At the ML-r2SCAN level, Mn3Co2C4 (I-4) shows a formation enthalpy of 0.19 eV per atom. At the ML-r2SCAN level, Mg2MoRh3 (P4/mmm) shows a formation enthalpy of -0.37 eV per atom. At the ML-optB86b-vdW level, Ca7MgF16 (Pc) shows a formation enthalpy of -3.87 eV per atom. At the ML-r2SCAN level, La6Se5N (C2/m) shows a formation enthalpy of -2.12 eV per atom.